Machine-learning estimates, not calculations

| crystal | functional | work of separation (WoS) [J/m²] |
|---|---|---|
| Pm-3m SmRh(100) on Pm-3m LaZn(110) | surrogate r2SCAN+rVV10 | 3.14 |
| Th (111)/Zr5Te6 (10-10) | surrogate r2SCAN+rVV10 | 1.67 |